Neural-network predictions for materials that may not exist:

ML-DFT-r2SCAN run on Ti2NbB4 (Immm, #71) finished: elastic constant (C66) = 255.0 GPa
ML-DFT-r2SCAN run on BePd5S (P4/mmm, #123) finished: elastic constant (C66) = 83.7 GPa
ML-DFT-r2SCAN run on Y2TiGa9 (P4/mmm, #123) finished: elastic constant (C66) = 43.4 GPa
ML-DFT-r2SCAN run on Hf2ScMg8 (C2/m) finished: elastic constant (C66) = 34.9 GPa
ML-DFT-r2SCAN run on Ag5Si2 (Cmcm, #63) finished: elastic constant (C66) = 26.4 GPa
ML-DFT-r2SCAN run on Li4Ba3Sb4 (Immm, #71) finished: elastic constant (C66) = 31.2 GPa
ML-r2SCAN+rVV10 run on K4SrV2S8 (Ibam) finished: elastic constant (C66) = 11.5 GPa
ML-r2SCAN+rVV10 run on Hg2BrF (Cm, #8) finished: elastic constant (C66) = 10.1 GPa